CuGaAsF [Cm] / ML-r²SCAN / elastic shear modulus: 23.0 GPa